Task: estimate the ML model of the study of adsorption in HSE06 (starting from r2SCAN's structures) result for the CsRb2BP2(110) surface [C2/c, monoclinic].
Answer: adsorption energy of CO by HSE06 -0.30 eV

Task: estimate the ML-DFT (r2SCAN) result for In and Ge on each other's sites in In2Ge2O7 [C2/m] (charge: 0).
Answer: energy to exchange two nearby atoms 2.84 eV